The numbers that follow are not calculations or measurements: all are machine-learned estimates of what the specified method would give. Some random noise has been added.

Note on a defect pair of a N substitutional and interstitial Cl in diamond (C): pair binding energy (neutral defects, energy released on pairing) with ML-estimated hybrid DFT (HSE06) is 6.8 eV.
The entry for the Mn–B complex (Mn_{i}–B_{i}) in rutile tin(IV) oxide (P42/mnm, No. 136) records the ML-estimated hybrid DFT (HSE06) association energy (neutral pair from neutral constituents, positive means attraction) as about -0.3 eV.
In the case of a B interstitial adjacent to a S interstitial (Bᵢ–Sᵢ) in CdTe, the pairing energy for neutral pair from neutral constituents (positive = bound) from ML-estimated hybrid DFT (HSE06) is 3.0 eV.
In the ML-estimated hybrid DFT (HSE06) description of a single N atom replacing Se next to an extra Ni atom on the monolayer in 1L-WSe2, the neutral complex binding energy is 2.3 eV.
